formula  symmetry  case  theory  remark  result
NaVRhGe  F-43m, no. 216  -  ML-r²SCAN  -  estimated VBM–CBM gap 0.0 eV
CaPd$_7$Ge$_2$  I4/mmm, no. 139  -  ML-r²SCAN  -  ρ(300 K) 11 μΩ·cm
a-Sb$_{0.18}$Te$_{0.34}$Se$_{0.48}$  -  -  ML-r2SCAN with HSE06's shift  a learned potential made the glass; this method failed a lab check  estimated optical band gap (Tauc) 0.8 eV
Si(111)–TiP interface  -  -  ML-r2SCAN with HSE06 band edges  this method failed a lab check  n-SBH 0.3 eV
MgNb$_2$O$_6$  C2/m, no. 12  (10-1) facet, from the bulk band edges  ML-r²SCAN  -  E$_{vac}$ − E$_{VBM}$ 7.9 eV
Sr0.5Pb0.5TiO3/BaSnO3 on LaAlO3(001)  -  -  an ML model of a dielectric-dependent hybrid+SOC  this method failed a lab check  conduction band lineup (second layer measured from the first layer) -0.3 eV
crystalline Ti$_3$MoN$_4$/a-HfO$_2$ interface  -  -  ML-r²SCAN  a learned potential made the glass  unrelaxed W$_{sep}$ 1.9 J m⁻²
NiSnCl$_6$  P-31c, no. 163  -  ML-HSE06  -  estimated VBM–CBM gap 4.1 eV
a-Hf$_{0.48}$Ti$_{0.26}$Al$_{0.17}$La$_{0.09}$O$_{1.87}$  -  -  ML-r²SCAN  a learned potential made the glass  static dielectric constant 20
BaCa$_2$O$_6$  R-3, no. 148  -  ML-r²SCAN  without LO-TO splitting  highest-frequency Γ mode without LO–TO splitting 926 1/cm
OsTa/a-ZrO$_2$ interface  -  -  ML-r²SCAN  a learned potential made the glass  unrelaxed W$_{sep}$ 3.7 J m⁻²
Li2Y2PuBrCl10  P-1  -  ML-r2SCAN+rVV10  -  CBM effective mass 31 m_e
Ni(001)/HfGeO$_4$(001) (scheelite structure) interface  -  -  ML-r2SCAN+rVV10 with HSE06 band edges  -  n-SBH 2.1 eV
Bi$_3$NbO$_5$Cl$_4$  P2$_1$/m, no. 11  -  ML-r2SCAN+rVV10  -  m$_h$* 1.8 m_e
Au$_2$Te$_3$O$_{10}$ homobilayer  -  -  ML-r2SCAN+rVV10  this method failed a lab check  separation energy per unit area 0.58 J m⁻²
Ca$_4$In$_4$Bi$_2$As$_3$P$_2$  R-3m, no. 166  -  ML-r2SCAN+rVV10  -  heat of formation -0.8 eV/atom
Rb$_2$Pb$_4$O$_7$  P-1, no. 2  (01-1) facet, from the bulk band edges  ML-HSE06  -  E$_{vac}$ − E$_{VBM}$ 5.0 eV
Mg$_2$Sn$_3$O$_8$  P31c, no. 159  -  ML-r2SCANh  without LO-TO splitting  highest-frequency Γ mode without LO–TO splitting 698 1/cm
a-Si$_{0.31}$Sb$_{0.11}$S$_{0.58}$  -  -  ML-r2SCAN+D3  a learned potential made the glass  form. energy -0.5 eV/atom
amorphous SiO$_2$/HfO$_2$ with a mixed-oxide dipole layer (75% Ti, 25% Li)  -  -  ML-r²SCAN  a learned potential made the glass; this method failed a lab check; the HfO2 is largely crystalline  V$_t$ shift -0.41 V
Zr$_5$GeBi$_3$  P6$_3$/mcm, no. 193  (10-10) facet  ML-r²SCAN  -  surface energy 1.0 J m⁻²
Mo(110) [Im-3m] on top of RuSi(100) [P2$_1$3]  -  -  ML-r2SCAN+rVV10 with HSE06 band edges  this method failed a lab check  n-SBH 0.4 eV
Ba3Sr2MnAg2O10  P-1  -  ML-r2SCAN+U  -  m$_h$* 2.6 m_e
TiAl(101)/CuAlO$_2$(01−12) (delafossite structure) interface  -  -  ML-r2SCAN+rVV10 with HSE06 band edges  -  n-SBH 1.7 eV
InFeSe$_3$  P2$_1$2$_1$2, no. 18  -  ML-r2SCAN+rVV10  -  CBM effective mass 5 m_e
Fm-3m Al(111) on P63/mmc Ti2GaN(0001)  -  -  ML-r2SCAN+rVV10  this method failed a lab check  work of separation per unit area 3.9 J m⁻²
a-Al$_{0.62}$Hf$_{0.22}$Ti$_{0.16}$O$_{1.69}$  -  -  ML-r2SCAN+rVV10  a learned potential made the glass  energy of formation from the elements -3.4 eV/atom
CoNiSi  Pnma, no. 62  (210) facet  ML-RPBE  -  E$_{ad}$ of O using RPBE 0.0 eV
a-Ta$_{0.6}$Ge$_{0.4}$O$_{2.3}$  -  -  ML-r2SCAN+rVV10  a learned potential made the glass  energy of formation from the elements -2.5 eV/atom
SrPr$_6$BeBrO  Cmcm, no. 63  -  ML-r²SCAN  -  bulk elastic modulus 39 GPa
Al$_2$BN$_3$  C2, no. 5  (10-1) facet  ML-r²SCAN  -  E$_{vac}$ − E$_{VBM}$ 5.5 eV
WSnS$_4$  Pm, no. 6  neutral S monovacancy, sulfur chemical potential at its upper limit  ML-HSE06+D3  -  formation energy E$_f$ 1.8 eV